Calculated results with some random noise added

alpha-Al2O3 in R-3c, N on O's site next to N on O's site by approximate HSE06 -> distance of the +1/0 level below the conduction band 5.54 eV
Hf0.5Zr0.5O2 in hafnia's polar orthorhombic form, with Hf and Zr in alternate (001) planes, He interstitial in the 0 charge state by approximate HSE06 -> activation energy for migration (within the (0 1 0) plane) 1.28 eV
monoclinic ZrO2, one Ti atom in place of a host Zr atom immediately neighbouring Ge occupying one Zr site by approximate HSE06 -> transition level above valence band (+1/0) 0.82 eV
BN in F-43m, interstitial Li diffusion, zinc-blende, charge +1 by approximate r2SCAN -> hopping barrier for long-range diffusion (in all three dimensions) 1.66 eV
diamond cubic Si, Ge_Si substitution paired with interstitial copper by approximate HSE06 -> binding energy of the neutral pair 0.14 eV
Ta in Im-3m, vacancy-assisted Nb on Ta sites (with V_Ta), bcc by approximate r2SCAN -> migration enthalpy (in all three dimensions) 0.98 eV
zinc-blende ZnSe, vacancy of Zn next to interstitial H by approximate HSE06 (remark: the host may rearrange around v_Zn–H_i(+1)) -> fixed-charge binding energy (q = +1) 1.61 eV
hafnon, HfSiO4, vacancy of Si next to interstitial H by approximate HSE06 (remark: the host may rearrange around v_Si–H_i(0); v_Si can rearrange into a lower defect) -> complex binding energy, v_Si(-1) + H_i(+1) → v_Si–H_i(0) 2.75 eV
beta-Ga2O3 in C2/m, S-on-O substitution in the first coordination shell of one Fe atom in place of a host Ga atom by approximate HSE06 -> binding energy for all-neutral constituents 0.25 eV
ZnS in F-43m, interstitially diffusing Ag [+1], zinc-blende by approximate HSE06 -> migration barrier (in all three dimensions) 0.38 eV
α-quartz SiO2, nearest-neighbor pair of a V_Si vacancy and substitutional Zr on the Si sublattice by approximate HSE06 (remark: Zr_Si–v_Si can rearrange into a lower defect) -> complex binding energy with E_F at mid-gap 3.55 eV
4H-SiC, empty C lattice site directly beside Cl substituting for C by approximate HSE06 (remark: Cl_C–v_C(0) has rearranged away from the named sites) -> binding energy (positive if they attract) (Cl_C(0) + v_C(0) → Cl_C–v_C(0)) 3.11 eV
wurtzite GaN in P63mc, first-neighbour pair formed by Fe occupying one Ga site and the O_N substitutional defect by approximate HSE06 -> transition level above valence band (+1/0) 1.87 eV
C in Fd-3m, Co in interstitial configuration in the +1 charge state, diamond-cubic, unpaired electrons: 2 by approximate r2SCAN -> migration enthalpy (in all three dimensions) 0.33 eV
Si2N2O, S_int in charge state 0, orthorhombic by approximate r2SCAN -> migration barrier (along [0 0 1]) 0.13 eV
wurtzite ZnO in P63mc, substitutional In on the Zn site and substitutional N on the O site side by side by approximate HSE06 (remark: the host may rearrange around N_O(+3)) -> binding energy (positive if they attract) (Fermi level at the valence band's top) -1.42 eV